Neural-network predictions for materials that may not exist (not calculations).

With ML-r²SCAN with HSE06's shift, we obtain for glassy Ag₂₅Ge₂₂Se₄₁Te₁₂ (remark: a learned potential made the glass; this method failed a lab check) an estimated Tauc gap energy ET of 0.8 eV.
With ML-r²SCAN with HSE06's shift, we obtain for glassy 28.2La₂O₃-53.8TiO₂-17.9ZrO₂ (mol%) (remark: a learned potential made the glass; this method failed a lab check) an estimated Tauc gap energy ET of 4.6 eV.
With ML-r²SCAN with HSE06's shift, we obtain for amorphous Si77La23 oxynitride with 20% N (remark: a learned potential made the glass; this method failed a lab check) an estimated Tauc gap energy ET of 5.4 eV.
Calculations on glassy 89GeO₂-11SrO (mol%) with ML-r²SCAN with HSE06's shift (remark: a learned potential made the glass; this method failed a lab check) yield an estimated Tauc gap energy ET of 4.5 eV.
Calculations on amorphous Si78Nb11B6Zr5 oxide with ML-r²SCAN with HSE06's shift (remark: a learned potential made the glass; this method failed a lab check) yield an estimated Tauc gap energy ET of 5.1 eV.
With ML-r²SCAN with HSE06's shift, we obtain for glassy 80Al₂O₃-20Nb₂O₅ (mol%) (remark: a learned potential made the glass; this method failed a lab check) an estimated Tauc gap energy ET of 4.4 eV.
With ML-r²SCAN with HSE06's shift, we obtain for glassy 56In₂O₃-44Ta₂O₅ (mol%) (remark: a learned potential made the glass; this method failed a lab check) an estimated Tauc gap energy ET of 3.9 eV.
Calculations on glassy 54.4SiO₂-26.6Al₂O₃-19CaO (mol%) with ML-r²SCAN with HSE06's shift (remark: a learned potential made the glass; this method failed a lab check) yield an estimated Tauc gap energy ET of 6.4 eV.
Calculations on glassy Zr₀.₅₅W₀.₃₉Y₀.₀₆O₀.₅₄₄N₁.₂₁₁ with ML-r²SCAN with HSE06's shift (remark: a learned potential made the glass; this method failed a lab check) yield an estimated Tauc gap energy ET of 2.8 eV.
With ML-r²SCAN with HSE06's shift, we obtain for glassy Si₀.₅₃Al₀.₄₇O₀.₇₄N₀.₆₈₃ (remark: a learned potential made the glass; this method failed a lab check) an estimated Tauc gap energy ET of 5.1 eV.
Calculations on glassy Ge₄₅Al₁₃Se₃₇S₅ with ML-r²SCAN with HSE06's shift (remark: a learned potential made the glass; this method failed a lab check) yield an estimated Tauc gap energy ET of 0.9 eV.
Calculations on glassy 87.6SiO₂-9.6Y₂O₃-2.8La₂O₃ (mol%) with ML-r²SCAN with HSE06's shift (remark: a learned potential made the glass; this method failed a lab check) yield an estimated Tauc gap energy ET of 6.6 eV.
Calculations on amorphous P9Se63Ba28 with ML-r²SCAN with HSE06's shift (remark: a learned potential made the glass; this method failed a lab check) yield an estimated Tauc gap energy ET of 2.1 eV.
With ML-r²SCAN with HSE06's shift, we obtain for glassy 87.6PbO-9.3CaO-3.1P₂O₅ (mol%) (remark: a learned potential made the glass; this method failed a lab check) an estimated Tauc gap energy ET of 2.7 eV.
Calculations on glassy Si₀.₆₈Al₀.₁₉Zr₀.₁₃O₀.₉₃₃N₀.₆₄₈ with ML-r²SCAN with HSE06's shift (remark: a learned potential made the glass; this method failed a lab check) yield an estimated Tauc gap energy ET of 4.0 eV.
Calculations on amorphous Si53Ca28Na19 oxide with ML-r²SCAN with HSE06's shift (remark: a learned potential made the glass; this method failed a lab check) yield an estimated Tauc gap energy ET of 6.1 eV.